Q: What does ML-DFT (r2SCAN) give for a RuTa gate electrode on SiO2 (remark: a learned potential made the glass)?
A: The work per unit area to separate the interface without relaxation is 1.72 J/m^2.

Q: What does ML-DFT (r2SCAN) give for an Al3Ga gate electrode on HfO2 (remark: a learned potential made the glass)?
A: The work per unit area to separate the interface without relaxation is 1.98 J/m^2.

Q: What does ML-DFT (r2SCAN) give for a crystalline WSbAg2 gate electrode on HfO2 (remark: a learned potential made the glass)?
A: The work per unit area to separate the interface without relaxation is 0.66 J/m^2.

Task: estimate the ML-DFT (r2SCAN) result for a crystalline CuN gate electrode on Al2O3, with 2 interfacial O atoms per nm² (remark: a learned potential made the glass).
Answer: work per unit area to separate the interface without relaxation 1.88 J/m^2